# Machine-learning estimates for real and hypothetical materials (not calculations)

Within ML-DFT-r2SCAN, the (0001) trigonal Y₆GeTe₅ surface (space group P3̄m1, no. 164) is found to have an electron work function of 4.31 eV. Within ML-DFT-r2SCAN, the (011̄2) rhombohedral BaLa(BO₃)₂ surface (space group R3̄, no. 148) is found to have an electron work function of 5.85 eV.